Approximate values: calculated results with some random noise added.

[approximate HSE06] The transition level above valence band (+6/+4) for N on O's site next to Y on Zr's site in HfZrO4 (Pc, an ordered alloy) (remark: the host may rearrange around N_O–Y_Zr(+6); N_O–Y_Zr(+6) may not be converged; the host may rearrange around N_O–Y_Zr(+4); N_O–Y_Zr(+4) may not be converged) is 0.64 eV.
For the complex formed by H in an interstitial position and C substituting for O in sapphire (Al$_{2}$O$_{3}$), the transition level above valence band (+1/0) at the approximate HSE06 level of theory is about 2.61 eV.
The approximate HSE06 transition level above valence band (0/-1) for B on C's site next to Ge on Si's site in 4H-SiC (P63mc) is about 0.56 eV.
Within approximate r2SCAN, the transition level above valence band (-1/-3) for the complex formed by an O vacancy and N substituting for O in ferroelectric orthorhombic HfO$_{2}$ (remark: a level of N_O–v_O may be missing) comes to about 4.78 eV.
What does approximate r2SCAN give for the transition level above valence band (-2/-3) of the complex formed by a Zn vacancy and Li substituting for Zn in GaInO$_{4}$Zn (P2/m, atomically ordered alloy)? about 0.90 eV.
Approximate PBE0 predicts the transition level above valence band (+3/+2) for a nitrogen–aluminum divacancy in AlN to be about 0.65 eV.
At the approximate HSE06 level, the transition level above valence band (+1/0) for the complex formed by O substituting for C and B substituting for C in 4H-CSi is about 2.35 eV.
Result for the complex formed by Sr substituting for Zr and Ca substituting for Zr in monoclinic O$_{2}$Zr (remark: the host may rearrange around Ca_Zr–Sr_Zr(0); the host may rearrange around Ca_Zr–Sr_Zr(-2)), approximate PBE0 level, transition level above valence band (0/-2): about 2.12 eV.
The transition level above valence band (+1/0) obtained with approximate HSE06 for the complex formed by a N vacancy and Li substituting for Al in AlN is about 2.5 eV.
[approximate r2SCAN] The transition level above valence band (0/-1) for an oxygen–indium divacancy in GaInO$_{4}$Zn (P2/m, atomically ordered alloy) is 0.11 eV.
Note that the approximate r2SCAN transition level above valence band (+1/0) for the complex formed by Ti substituting for Hf and La substituting for Zr in ordered Hf$_{0.5}$Zr$_{0.5}$O$_{2}$ (Pc, atomically ordered alloy) (remark: the host may rearrange around La_Zr–Ti_Hf(+1)) is -0.1 eV.
If approximate PBE0 is used for C on O's site next to Nb on Hf's site in monoclinic HfO2 (P21/c), the resulting transition level above valence band (-1/-2) is 5.43 eV.
The approximate HSE06 prediction for the transition level above valence band (+2/+1) of the complex formed by Si substituting for Ga and Mn substituting for Ga in GaN is 0.76 eV.
